ML WSSe (Se side down) on an In(101) electrode
functional: ML-r²SCAN+rVV10 with HSE06 band edges
remark: this method failed a lab check
electron barrier: 0.7 eV

ML MoS₂ on a VN(100) electrode
functional: ML-r²SCAN+rVV10 with HSE06 band edges
remark: this method failed a lab check
electron barrier: 0.2 eV

monolayer GeSe on Pd(111)
functional: ML-r²SCAN+rVV10 with HSE06 band edges
remark: this method failed a lab check
electron barrier: 0.9 eV

ML MoSSe (S side down) on a PdTe₂ electrode
functional: ML-r²SCAN+rVV10 with HSE06 band edges
remark: this method failed a lab check
electron barrier: 0.5 eV

ML Bi₂Te₃ on an In(001) electrode
functional: ML-r²SCAN+rVV10 with HSE06 band edges
remark: this method failed a lab check
electron barrier: -0.7 eV

monolayer antimonene on PdBi2
functional: ML-r²SCAN+rVV10 with HSE06 band edges
remark: this method failed a lab check
electron barrier: 0.6 eV

ML arsenene on a Pb(100) electrode
functional: ML-r²SCAN+rVV10 with HSE06 band edges
remark: this method failed a lab check
electron barrier: 0.6 eV

monolayer SnSe2 on Cu(100)
functional: ML-r²SCAN+rVV10 with HSE06 band edges
remark: this method failed a lab check
electron barrier: 0.1 eV

ML h-BN on a Pt(111) electrode
functional: ML-r²SCAN+rVV10 with HSE06 band edges
remark: this method failed a lab check
electron barrier: 3.9 eV

ML HfS₂ on a Cd(101̄0) electrode
functional: ML-r²SCAN+rVV10 with HSE06 band edges
remark: this method failed a lab check
electron barrier: 0.3 eV

monolayer ZrNCl on AuIn2(111)
functional: ML-r²SCAN+rVV10 with HSE06 band edges
remark: this method failed a lab check
electron barrier: 0.2 eV

monolayer SnO on Mo(111)
functional: ML-r²SCAN+rVV10 with HSE06 band edges
remark: this method failed a lab check
electron barrier: 1.8 eV

ML SnSe on an Ir(111) electrode
functional: ML-r²SCAN+rVV10 with HSE06 band edges
remark: this method failed a lab check
electron barrier: 0.8 eV

ML GeSe on a Mo(111) electrode
functional: ML-r²SCAN+rVV10 with HSE06 band edges
remark: this method failed a lab check
electron barrier: 1.0 eV

ML Bi₂Se₃ on a NbC(100) electrode
functional: ML-r²SCAN+rVV10 with HSE06 band edges
remark: this method failed a lab check
electron barrier: -0.9 eV

ML GaS on a Zn(101̄0) electrode
functional: ML-r²SCAN+rVV10 with HSE06 band edges
remark: this method failed a lab check
electron barrier: 0.7 eV

ML MoS₂ on a W(110) electrode
functional: ML-r²SCAN+rVV10 with HSE06 band edges
remark: this method failed a lab check
electron barrier: 0.8 eV

ML BiOBr on a ZrSiSe electrode
functional: ML-r²SCAN+rVV10 with HSE06 band edges
remark: this method failed a lab check
electron barrier: 0.1 eV

ML InSe on an Ag(100) electrode
functional: ML-r²SCAN+rVV10 with HSE06 band edges
remark: this method failed a lab check
electron barrier: 0.1 eV

monolayer ZrS2 on Tl(0001)
functional: ML-r²SCAN+rVV10 with HSE06 band edges
remark: this method failed a lab check
electron barrier: 0.3 eV

ML PtS₂ on an As(0001) electrode
functional: ML-r²SCAN+rVV10 with HSE06 band edges
remark: this method failed a lab check
electron barrier: 0.4 eV

ML PtTe₂ on a RhTe₂ electrode
functional: ML-r²SCAN+rVV10 with HSE06 band edges
remark: this method failed a lab check
electron barrier: 0.7 eV

ML WSe₂ on an Au(100) electrode
functional: ML-r²SCAN+rVV10 with HSE06 band edges
remark: this method failed a lab check
electron barrier: 0.9 eV

ML PdS₂ on a ZrSiS electrode
functional: ML-r²SCAN+rVV10 with HSE06 band edges
remark: this method failed a lab check
electron barrier: 0.8 eV